Machine-learning estimates, not calculations

ML-HSE06 run on m-HfO2, S on the O site beside substitutional Na on the Hf sublattice finished: complex binding energy, Na_Hf(-1) + S_O(+4) → Na_Hf–S_O(+3) = 4.76 eV
ML-HSE06 run on quartz (SiO2) (P3221), S_O substitutional defect paired with Zn substituting for Si at nearest-neighbour distance finished: binding energy (positive if they attract) (S_O(+1) + Zn_Si(+1) → S_O–Zn_Si(+2)) = 5.92 eV
ML-estimated HSE06 run on InGaZnO4 (P2/m), nearest-neighbor pair of a Li_Zn substitution and a Ca_Ga substitution, an ordered alloy finished: binding energy (positive if they attract) (between neutral defects) = 0.47 eV
ML-HSE06 run on beta-Ga2O3 (C2/m), complex of a vacant Ga site and an extra, interstitial Mn atom finished: binding energy (positive if they attract) (v_Ga(-3) + Mn_i(+1) → v_Ga–Mn_i(-2)) = 2.92 eV
ML-HSE06 run on 4H-SiC, titanium on the silicon site beside chlorine replacing a silicon atom finished: binding energy (positive if they attract) (Cl_Si(+3) + Ti_Si(0) → Cl_Si–Ti_Si(+3)) = 0.13 eV
surrogate HSE06 run on bixbyite Sc2O3, Li substituting for Sc adjacent to substitutional Mg on the Sc site finished: binding energy (positive if they attract) (Li_Sc(+1) + Mg_Sc(0) → Li_Sc–Mg_Sc(+1)) = 0.89 eV
ML-HSE06 run on h-BN, 1NN complex of K at an interstitial site with interstitial H finished: energy gain upon H_i(+1) + K_i(+1) → H_i–K_i(+2) = -0.77 eV
estimated HSE06 run on B4 ZnO, complex of an Ag_Zn substitution and copper on the zinc site finished: fixed-charge binding energy (q = -1) = 0.19 eV